Surrogate-model predictions

According to surrogate HSE06, the Fe_Ga-Te_As complex in zinc-blende GaAs [F-43m] has a binding energy (positive if they attract) (Fermi level at the valence band's top) of 0.2 eV.